Note: every value here is a machine-learned estimate of the named method's result; none was calculated or measured. Some random noise has been added.

The entry for substitutional Ga sitting between the a-Si₀.₇Ge₀.₃O₂ film and the Si(100) surface (remark: an idealized interface; a learned potential made the glass) records the ML-predicted r2SCAN meta-GGA segregation energy (negative when the best interface site is more stable than a site inside the semiconductor) as -0.9 eV.
In this work, the segregation energy (minimum dopant energy over interface sites minus its energy within the semiconductor) for Al at a site normally held by Ge at the buried interface of HfSi (FeB type)-covered Ge(110) (remark: an idealized interface) at the ML-predicted r2SCAN meta-GGA level is -0.4 eV.
The ML-predicted r2SCAN meta-GGA data give the segregation energy for a substitutional Sn atom at an interface site in the NbNi₃/Ge(111) stack (remark: an idealized interface) as -0.2 eV.
Note on Ga on the Si sublattice at an interface site in the LaSn₃/Si(110) stack (remark: an idealized interface): segregation energy (energy change on moving the dopant from inside the semiconductor to its most stable interface site) with ML-predicted r2SCAN meta-GGA is about -1.05 eV.
Using ML-predicted r2SCAN meta-GGA, we find that the segregation energy (final minus initial energy as the dopant leaves the semiconductor interior for the best interface site) for the ScGe/SiGe(100) heterointerface hosting the Sc_i defect (remark: an idealized interface) is -1.37 eV.
According to ML-predicted r2SCAN meta-GGA, the dopant segregation energy (positive if the dopant prefers the semiconductor interior to every interface site) for an interstitial S atom at the PtGe/Si(111) interface (remark: an idealized interface) equals about -1.4 eV.
